Estimates for ideal, clean interfaces

Al(110)/SrHg(110) stack by ML-r2SCAN+rVV10 → W$_{sep}$ 1.74 J/m2
Ti$_2$AlN(0001)/LaRh$_2$(111) stack by ML-r2SCAN+rVV10 → W$_{sep}$ 3.15 J/m2
NbIr(101)/CuAl$_2$(110) stack by ML-r2SCAN+rVV10 → W$_{sep}$ 3.95 J/m2
NdN(100)/GeAsSe(001) stack by ML-r2SCAN+rVV10 → W$_{sep}$ 0.7 J/m2
AlAs(111)A/AgCuS(001) stack by ML-r2SCAN+rVV10 → W$_{sep}$ 2.07 J/m2
Ag(111)/Ag$_2$BaGeS$_4$(110) stack by ML-r2SCAN+rVV10 (remark: this method failed a lab check: work of separation) → W$_{sep}$ 1.04 J/m2
Sr$_2$Nb$_5$O$_9$(001)/Cs$_2$Se$_3$(010) stack by ML-r2SCAN+rVV10 (remark: this method failed a lab check: work of separation) → W$_{sep}$ 0.79 J/m2
Co(0001) in contact with Sb$_2$O$_3$(100) (valentinite type) by ML-r2SCAN+rVV10 (remark: this method failed a lab check: a work of adhesion's change between two substrates) → W$_{sep}$ 0.67 J/m2